Surrogate-model predictions

Formula & Functional & Remark & Work of separation [J/m²] \\
\hline
tetragonal CrO₂ (101) on rhombohedral RbLuSe₂ (101̄1) & ML-predicted r2SCAN+rVV10 & this method failed a lab check: work of separation & 0.62 \\